| formula | functional | remark | Young's modulus [GPa] |
|---|---|---|---|
| amorphous SiO₂-Al₂O₃-P₂O₅ (23.3 mol% Al₂O₃ and 13.7 mol% P₂O₅, balance SiO₂) | ML-r2SCAN+rVV10 | a learned potential made the glass | 71 |